{"formula": "β-(Al₀.₃₇₅Ga₀.₆₂₅)₂O₃/β-Al₀.₂₅In₀.₂₅Ga₁.₅O₃ heterostructure, (2̄01) orientation, at the in-plane lattice constant of β-Al₀.₇₅Ga₁.₂₅O₃", "xc": "an ML model of a dielectric-dependent hybrid with spin–orbit coupling", "remark": "this method failed a lab check", "electron barrier from the first layer into the second [eV]": -0.54}